Machine-learning estimates for materials that may not exist (not calculations)

ML-r2SCAN+rVV10 with HSE06 band edges gives Br at the S position in trigonal Rb5Pu3Np2Se5S5 (space group P3m1, no. 156) (under the most favorable growth conditions for the defect) (remark: further charges may be stable) a formation energy for EF in the middle of the band gap of 0.19 eV.
ML-r2SCAN with HSE06 band edges gives P on Hf's site in CaYHfScSe6 (space group P1) (in the growth that favours it most) (remark: further charges may be stable) a formation energy for EF in the middle of the band gap of 1.39 eV.
ML-r2SCAN with HSE06 band edges gives Fe at the Li position in orthorhombic Li3AlS3 (space group Pnma, no. 62) (under the most favorable growth conditions for the defect) (remark: further charges may be stable) a formation energy for EF in the middle of the band gap of 0.93 eV.
an ML model of the study of a defect (r2SCAN, against HSE06's band edges) gives a H interstitial defect in rhombohedral ordered In1.5Ga0.5O3 (space group R-3, no. 148) (remark: further charges may be stable) an E_f(defect) at EF = (EV + EC)/2 for the most favorable chemical potentials of -0.27 eV.
an ML model of the study of a defect (r2SCAN+rVV10, against HSE06's band edges) predicts that a Cu interstitial defect in tetragonal HgZnSi2As4 (space group I-4, no. 82) (remark: further charges may be stable) has an E_f(defect) at EF = (EV + EC)/2 for the most favorable chemical potentials of 1.36 eV.
ML-r2SCAN with HSE06 band edges gives antisite Cu on the Ge sublattice in hexagonal Tb3CuGeSe7 (space group P6_3, no. 173) (under the most favorable growth conditions for the defect) (remark: further charges may be stable) a formation energy for EF in the middle of the band gap of 1.46 eV.
ML-r2SCAN with HSE06 band edges gives interstitial Si in LiScSi2O6 (space group P21/c) (in the growth that favours it most) (remark: further charges may be stable) a formation energy for EF in the middle of the band gap of 2.98 eV.
ML-r2SCAN+rVV10 with HSE06 band edges gives a H interstitial defect in tetragonal GeS2 (space group I4_1/acd, no. 142) (under the most favorable growth conditions for the defect) (remark: further charges may be stable) a formation energy for EF in the middle of the band gap of 1.32 eV.
an ML model of the study of a defect (r2SCAN, against HSE06's band edges) gives a H interstitial defect in orthorhombic SrCd2O3 (space group Immm, no. 71) (remark: further charges may be stable) an E_f(defect) at EF = (EV + EC)/2 for the most favorable chemical potentials of -0.08 eV.
ML-r2SCAN+rVV10 with HSE06 band edges predicts that a missing O atom in tetragonal MgCd7Be8O16 (space group I-4, no. 82) (under the most favorable growth conditions for the defect) (remark: further charges may be stable) has a formation energy for EF in the middle of the band gap of 0.67 eV.
ML-r2SCAN with HSE06 band edges gives antisite P on the Sc sublattice in monoclinic ScPO4 (space group P2/c, no. 13) (under the most favorable growth conditions for the defect) (remark: further charges may be stable) a formation energy for EF in the middle of the band gap of 2.39 eV.
ML-r2SCAN with HSE06 band edges predicts that a native O interstitial in orthorhombic SrTb2O4 (space group Pnma, no. 62) (under the most favorable growth conditions for the defect) (remark: further charges may be stable) has a formation energy for EF in the middle of the band gap of 1.34 eV.
ML-r2SCAN with HSE06 band edges gives Zr at the La position in orthorhombic LaYO3 (space group Pnma, no. 62) (under the most favorable growth conditions for the defect) (remark: further charges may be stable) a formation energy for EF in the middle of the band gap of 0.09 eV.
ML-r2SCAN with HSE06 band edges gives As at the S position in tetragonal Cu2InAlS4 (space group I-42m, no. 121) (under the most favorable growth conditions for the defect) (remark: further charges may be stable) a formation energy for EF in the middle of the band gap of 0.95 eV.
ML-r2SCAN with HSE06 band edges gives Si at the Ga position in monoclinic ordered Ga0.125Al0.875N (space group Cm, no. 8) (under the most favorable growth conditions for the defect) (remark: further charges may be stable) a formation energy for EF in the middle of the band gap of -0.27 eV.
ML-r2SCAN with HSE06 band edges predicts that Ca at the Y position in tetragonal YVO4 (space group I4_1/a, no. 88) (under the most favorable growth conditions for the defect) (remark: further charges may be stable) has a formation energy for EF in the middle of the band gap of 0.50 eV.